Output of a DFT surrogate for materials that may not exist:

With ML-DFT-r2SCAN, we obtain for Y8Ni2Pd in C2/m a plasma energy ħω_p of 1.95 eV.
With ML-DFT-r2SCAN, we obtain for AgCu₆Sc₂ in #12 a plasma energy ħω_p of 4.09 eV.
With ML-r2SCAN+rVV10, we obtain for GaLa₃O₂ in #70 a plasma energy ħω_p of 1.49 eV.
Calculations on IrSc₈Zn₂ in #12 with ML-DFT-r2SCAN yield a plasma energy ħω_p of 1.55 eV.
With ML-DFT-r2SCAN, we obtain for PdGeS in Pnc2 a plasma energy ħω_p of 0.59 eV.
Calculations on Ir₈Ta₃Ti in #156 with ML-DFT-r2SCAN yield a plasma energy ħω_p of 2.63 eV.
With ML-DFT-r2SCAN, we obtain for Nb3Ni3Zr2 in Pmmm a plasma energy ħω_p of 4.00 eV.
Calculations on AuGa₅Sc₆ in #65 with ML-DFT-r2SCAN yield a plasma energy ħω_p of 3.21 eV.
With ML-DFT-r2SCAN, we obtain for BaAu11Ge in C2/m a plasma energy ħω_p of 4.38 eV.
With ML-DFT-r2SCAN, we obtain for Y2Hf3MgRh in P3 a plasma energy ħω_p of 1.96 eV.
With ML-r2SCAN, from the Fermi surface, we obtain for Ge₂PdPt in #31 a ⟨ωp⟩ of 4.65 eV.
With ML-DFT-r2SCAN, we obtain for As₄HfZr₃ in #166 a plasma energy ħω_p (r2SCAN) of 5.03 eV.
Calculations on Ca6AuN in P-1 with ML-DFT-r2SCAN yield a plasma energy ħω_p of 2.65 eV.
With ML-DFT-r2SCAN, we obtain for AlCo₂InNi₂Ti₂ in #115 a plasma energy ħω_p of 2.99 eV.
Calculations on AlC₂GaNb₄ in #187 with ML-DFT-r2SCAN yield a plasma energy ħω_p (r2SCAN) of 3.97 eV.
Calculations on PdPt₁₂Rh₃ in #123 with ML-DFT-r2SCAN yield a plasma energy ħω_p of 6.17 eV.
Calculations on BPd₃PtY in #191 with ML-DFT-r2SCAN yield a plasma energy ħω_p of 3.98 eV.
With ML-DFT-r2SCAN, we obtain for AgCaInMn₂SnY₂ in #12 a plasma energy ħω_p of 1.81 eV.
With ML-DFT-r2SCAN, we obtain for AlMg₄Pt₂Si in #187 a plasma energy ħω_p of 4.84 eV.
With ML-DFT-r2SCAN, we obtain for Cu₆PtSc₆Zn₈ in #123 a plasma energy ħω_p of 3.94 eV.
Calculations on H₄TiY in #123 with ML-r2SCAN+rVV10, from the Fermi surface yield a ⟨ωp⟩ of 1.34 eV.
Calculations on Ba₃CdLa₃Se₈ in #166 with ML-r2SCAN+rVV10 yield a plasma energy ħω_p of 1.85 eV.
Calculations on CoGa₅K in #63 with ML-r2SCAN+rVV10 yield a plasma energy ħω_p of 3.55 eV.
Calculations on Al₃AuCu₂Hf₂Zr in #38 with ML-DFT-r2SCAN yield a plasma energy ħω_p of 2.42 eV.
With ML-DFT-r2SCAN, we obtain for CrP₈Ru₃ in #10 a plasma energy ħω_p of 1.73 eV.
With ML-DFT-r2SCAN, we obtain for CrRhTa₂ in #1 a plasma energy ħω_p of 2.52 eV.
Calculations on Ba₂Se₅V in #8 with ML-r2SCAN+rVV10 yield a plasma energy ħω_p of 1.83 eV.
With ML-DFT-r2SCAN, we obtain for N₂TaZr in #194 a plasma energy ħω_p of 5.02 eV.
Calculations on Mg4Al2NiPt in P4/mmm with ML-DFT-r2SCAN yield a plasma energy ħω_p of 6.00 eV.
Calculations on TiNiP in P6mm with ML-DFT-r2SCAN yield a plasma energy ħω_p of 2.24 eV.
With ML-DFT-r2SCAN, we obtain for Hf₁₂Ni₃Rh₅Ti in #123 a plasma energy ħω_p of 3.31 eV.
Calculations on As₂CaPd₄ in #136 with ML-DFT-r2SCAN yield a plasma energy ħω_p (r2SCAN) of 3.69 eV.